BiScO3–AgTa0.5Nb0.5O3 heterointerface, (001) orientation, at the in-plane lattice constant of NaTaO3; an ML model of a dielectric-dependent hybrid with spin–orbit coupling (remark: this method failed a lab check); hole barrier from the first layer into the second: 0.1 eV
NaTaO3–KNbO3 heterointerface, (001) orientation, at the in-plane lattice constant of AgNbO3; an ML model of a dielectric-dependent hybrid with spin–orbit coupling (remark: this method failed a lab check); hole barrier from the first layer into the second: -0.2 eV
Y0.5Bi0.5ScO3/LaScO3 on BaZr0.25Ti0.75O3(001); an ML model of a dielectric-dependent hybrid with spin–orbit coupling (remark: this method failed a lab check); hole barrier from the first layer into the second: 0.9 eV
β-Al0.5In0.25Ga1.25O3–β-AlGaO3 heterointerface, (001) orientation, at the in-plane lattice constant of β-Al0.25In0.5Ga1.25O3; an ML model of a dielectric-dependent hybrid with spin–orbit coupling (remark: this method failed a lab check); hole barrier from the first layer into the second: 0.2 eV
β-(Al0.625Ga0.375)2O3–β-Al1.25In0.5Ga0.25O3 heterointerface, (001) orientation, at the in-plane lattice constant of β-Al1.25In0.25Ga0.5O3; an ML model of a dielectric-dependent hybrid with spin–orbit coupling (remark: this method failed a lab check); hole barrier from the first layer into the second: -0.2 eV
KNb0.5Sb0.5O3/CaHf0.5Sn0.5O3 on KTaO3(001); an ML model of a dielectric-dependent hybrid with spin–orbit coupling (remark: this method failed a lab check); hole barrier from the first layer into the second: 0.2 eV
β-AlGaO3–β-(In0.125Ga0.875)2O3 heterointerface, (001) orientation, at the in-plane lattice constant of β-Sc2O3; an ML model of a dielectric-dependent hybrid with spin–orbit coupling (remark: this method failed a lab check); hole barrier from the first layer into the second: -0.1 eV
β-AlIn0.25Ga0.75O3–β-AlLuO3 heterointerface, (010) orientation, at the in-plane lattice constant of β-In0.25Ga1.75O3; an ML model of a dielectric-dependent hybrid with spin–orbit coupling (remark: this method failed a lab check); hole barrier from the first layer into the second: -0.3 eV